Values estimated by a neural network (not first-principles results)

Calculations on SrAlGe5O2N7 (P1, triclinic) with ML-HSE06 yield an estimated band gap of 4.09 eV.